None of the values below was calculated or measured; each is a machine-learned estimate of what the named method would yield. Some random noise has been added.

The defect-pair binding energy for a single Pd atom replacing Ca and an interstitial Al atom on neighbouring sites in fluorite CaF2 (remark: all defects neutral), according to ML-predicted HSE06, is 4.2 eV.
For the Sr-on-B substitution in the first coordination shell of the Mo-on-B substitution in bulk hexagonal BN, the defect binding energy (pair and separate parts all uncharged, positive means bound) at the ML-predicted HSE06 level of theory is 2.5 eV.
For the neutral-pair binding energy for Cd occupying one Si site and substitutional As on the O site side by side in hafnon, HfSiO4, the ML-predicted HSE06 value is 4.75 eV.
Our ML-predicted HSE06 estimate of the binding energy (drop in energy from two distant neutral defects to one neutral pair) for the first-neighbour pair formed by an extra F atom between lattice sites and one Mo atom in place of a host W atom in WS2 (P63/mmc) is 1.4 eV.
Property: pair binding energy; system: interstitial Ta directly beside As occupying one S site in bulk 2H-MoS2 (remark: all defects neutral); ML-predicted HSE06 value: about 1.8 eV.
Property: pair stabilization energy (energy saved by combining two neutral defects into a neutral complex); system: one C atom in an interstitial position adjacent to the B interstitial in BAs; ML-predicted HSE06 value: about 3.2 eV.
We report the ML-predicted HSE06 binding energy for interstitial Fe and an extra H atom between lattice sites side by side in HfO2 (Pca21) (remark: all defects neutral) as 0.5 eV.
System: a defect pair in Cu2O (Pn-3m) with Li at an interstitial site next to the Na interstitial; functional: ML-predicted HSE06; pair binding strength (energy by which the neutral pair lies below its separate neutral constituents): 0.9 eV.
Checked the ML-predicted HSE06 defect-pair binding energy for substitutional Hf on the Cd site with a single Sc interstitial as its nearest neighbour in CdTe (remark: all defects neutral) and got 0.5 eV.
